# ML estimates for known or invented materials (not first-principles results)

Calculations on the body-centered cubic W(110)/rhombohedral RhF3(01-12) interface with ML-r2SCAN+rVV10 with HSE06 band edges (remark: this method failed a lab check) yield a hole barrier of 1.7 eV.

With ML-r2SCAN+rVV10, we obtain for ScSeI in #29 an estimated band gap with spin-orbit coupling of 1.6 eV.

Calculations on Cu2CeRbF8 in #97 with ML-r2SCAN shifted to the HSE06 gap yield a direct absorption at 589 nm of 0 per μm.

With ML-r2SCAN+rVV10, we obtain for Sb(0001)/Al-terminated 211 MAX-type V2AlC(0001) (remark: this method failed a lab check) a contact angle of 0 degrees.

With ML-r2SCAN + spin-orbit coupling, we obtain for AlSeI in #58 a conduction spin splitting coefficient α of 0.000 eV Å.

With ML-r²SCAN, we obtain for ZrMnGe in P4/nmm an elastic constant (C33) of 235 GPa.

Calculations on Cu2Ti2ZrO6 in #2 with ML-r2SCAN+U yield a largest atomic moment of 0.6 μB.

Calculations on Si7Pt2S5O in #5 with ML-r²SCAN yield an ionic permittivity of 2.4.

Calculations on Al5AgS8 in #111 (300 K) with ML-r2SCAN+rVV10 yield a median free path (heat carriers) of 13 nm.

Calculations on the (011) surface of MnPt2S6 in Imm2 with ML-r2SCAN+rVV10 yield an estimated gap at face of 0.4 eV.

With ML-r²SCAN, we obtain for Rh11Ga10Ti7Ba2 in #12 a rms Fermi velocity of 2.5 ×10⁵ m/s.

Calculations on Pd6GeSi2(20-21) surface in #189 with ML-r²SCAN yield a tensile surface stress averaged over directions of 1.8 N/m.